Source of all values: a machine-learned model estimating the named method's output, not calculations or measurements. Some random noise has been added.

The interface segregation energy (lowest-energy interface site minus semiconductor bulk site) that ML-predicted r2SCAN assigns to a substitutional Zn atom at the interface that Si(111) forms with Yb (remark: an idealized interface) is about -1.4 eV.
Entry for an extra F atom between lattice sites placed at the VGe2-on-Si(001) interface (remark: an idealized interface): ML-predicted r2SCAN segregation energy (final minus initial energy as the dopant leaves the semiconductor interior for the best interface site) = -1.42 eV.
The short answer is that the ML-predicted r2SCAN solute segregation energy (energy with the dopant at its preferred interface site less that with it in the semiconductor) for the W_i defect at the interface that Ge(001) forms with NiGa (CsCl type) (remark: an idealized interface) is -2.83 eV.
The table lists the ML-predicted r2SCAN segregation energy (dopant energy at the best interface site minus that inside the semiconductor) for the N interstitial at the interface between Nb3Ga2 and SiGe(110) (remark: an idealized interface) as -2.4 eV.
The ML-predicted r2SCAN functional places the best-site segregation energy for Co at an interstitial site at the Cu/Si(111) interface (remark: an idealized interface) at -1.1 eV.
ML-predicted r2SCAN | the PdGa5/Si(001) heterointerface hosting an extra F atom between lattice sites (remark: an idealized interface) | best-site segregation energy | about -1.02 eV
For the interfacial segregation energy of a single Fe interstitial placed at the IrO2 (rutile type)-on-Si(111) interface (remark: an idealized interface), ML-predicted r2SCAN yields about -2.5 eV.
With the ML-predicted r2SCAN functional, the energy of segregation (dopant at the optimal interface site minus dopant in the semiconductor) for a single Ru interstitial at the interface of Pd2Ga (relaxed from COD 8102983) on Si(110) (remark: an idealized interface) works out to -1.8 eV.
For the interfacial segregation energy (energy at the preferred interface site, taking the semiconductor interior as zero) of the Zr2Cu/Si(111) heterointerface hosting one Ag atom in an interstitial position (remark: an idealized interface), ML-predicted r2SCAN yields about -1.74 eV.
